Estimated by a model fitted to DFT

Q: What does estimated r²SCAN+rVV10 give for Fm$\bar{3}$m TiN(100) covered by P4/mmm FeNi(001)?
A: The interface separation energy is 3 J m-2.